These calculated values have been blurred a little, so none is exact

According to approximate HSE, a pair made of S incorporated on the C sublattice and B incorporated on the Si sublattice in 4H-carborundum has an association energy for neutral defects (energy cost of separating the pair) of 4.08 eV.
According to approximate HSE, a pair made of Sr incorporated on the Hf sublattice and Sc incorporated on the Hf sublattice in ferroelectric orthorhombic hafnium(IV) oxide has an association energy for Sc$_{Hf}^{-}$ + Sr$_{Hf}^{0}$ ⇌ (Sc$_{Hf}$-Sr$_{Hf}$)$^{-}$ (energy cost of separating the pair) of 0.31 eV.
According to approximate HSE, C on O's site next to a vacancy of O in α-Al2O3 (space group R-3c) (remark: the host may rearrange around C_O–v_O(-2)) has an association energy for C$_{O}^{2-}$ + V$_{O}^{0}$ ⇌ (C$_{O}$-V$_{O}$)$^{2-}$ (energy cost of separating the pair) of 0.46 eV.
According to approximate HSE, a pair made of Ca incorporated on the Ga sublattice and As incorporated on the N sublattice in wurtzite gallium mononitride (space group No. 186) (remark: As_N–Ca_Ga can rearrange into a lower defect) has an association energy for neutral defects (energy cost of separating the pair) of 0.44 eV.